Within ML-r2SCAN meta-GGA, K4MgP14 (Cm) is found to have a shear modulus G of 7.0 GPa.

Within ML-r2SCAN meta-GGA, Sr₉Al₄InAg₃ (I4/mmm, no. 139) is found to have a shear modulus G of 16.6 GPa.

Y₆SiSe₃O₂ (C2/m, no. 12) was studied in ML-r2SCAN meta-GGA, where its shear modulus G equals 54 GPa.

CaZrO (F4̄3m, no. 216) was studied in ML-r2SCAN meta-GGA, where its shear modulus G equals 45.4 GPa.